In place of calculations or measurements, all entries below give a machine-learned model's estimate of what the named method would yield. Some random noise has been added.

What does ML-HSE06 give for the association energy (energy released on pairing, with all species neutral) of a vacancy left by a missing Ge atom as a nearest neighbour of Nb substituting for Ge in SiGe? about 2.7 eV.
In the ML-HSE06 description of a defect pair in SiGe, ordered as zinc blende (the real alloy is random) with a single Zn atom replacing Ge next to the In_Si substitutional defect, the neutral-pair binding energy (positive when the pair is more stable than its separate neutral parts) is 0.8 eV.
At the ML-HSE06 level, the pair binding strength (energy by which the neutral pair lies below its separate neutral constituents) for an interstitial Cl atom and an extra Sc atom between lattice sites in adjacent positions in the silicon lattice is 1.1 eV.
Evaluating the neutral-pair binding energy (positive when the pair is more stable than its separate neutral parts) for Ge (Fd-3m) with B at a site normally held by Ge sitting right next to N substituting for Ge with ML-HSE06 gives about 0.72 eV.
For the trap binding energy (last interstitial only, all species neutral, positive if trapped) for a monovacancy with two Mg substituted in its first shell in Si (Fd-3m) with one H atom in an interstitial position attached, the ML-HSE06 value is 2.3 eV.
The ML-HSE06 functional places the association energy (energy released on pairing, with all species neutral) for one Sr atom in place of a host Si atom with one Sr atom in place of a host Si atom as its nearest neighbour in SiGe, ordered as zinc blende (the real alloy is random) at 1.2 eV.
The short answer is that the ML-HSE06 binding energy (drop in energy from two distant neutral defects to one neutral pair) for F at a site normally held by Si next to a single Zr atom replacing Si in SiGe, ordered as zinc blende (the real alloy is random) is about 1.87 eV.
Note on the Sc_i defect adjacent to a single Ru interstitial in SiGe: pair binding energy (energy of the isolated neutral defects minus that of the neutral pair) with ML-HSE06 is about 1.4 eV.
Method: ML-HSE06; property: pair binding energy; structure: the vanadium interstitial adjacent to one Li atom in place of a host Ge atom in SiGe, ordered as zinc blende (the real alloy is random) (remark: all defects neutral); value: about 2.29 eV.
What does ML-HSE06 give for the binding energy (neutral pair relative to its separate neutral parts, positive if bound) of the Au interstitial next to Cl on the Si sublattice in Si (Fd-3m)? 2.6 eV.
For F on the Si sublattice and a single N atom replacing Si on neighbouring sites in SiGe, ordered as zinc blende (the real alloy is random), the ML-HSE06 neutral-state binding energy is 1.2 eV.
As for one Au atom in an interstitial position trapped by the N3V complex in silicon (remark: all defects neutral), the stepwise interstitial binding energy with ML-HSE06 comes out at about 3.83 eV.
The ML-HSE06 result for the pair dissociation energy (energy needed to split the neutral pair into isolated neutral defects) of the first-neighbour pair formed by Zr at an interstitial site and Ta at a site normally held by Ge in SiGe (F-43m) is 1.50 eV.
In the case of the Na_i defect as a nearest neighbour of Al on the Ge sublattice in Ge, the pair binding strength (energy by which the neutral pair lies below its separate neutral constituents) from ML-HSE06 is about 1.14 eV.
In this work, the binding energy for the nearest-neighbour configuration of interstitial N and Br on a host lattice site in silicon (remark: all defects neutral) at the ML-HSE06 level is 1.8 eV.
Evaluating the complex binding energy (sum of the two neutral formation energies minus that of the neutral pair) for Ge (Fd-3m) containing an interstitial Mn atom and Mn at a site normally held by Ge as nearest neighbours with ML-HSE06 gives 2.44 eV.
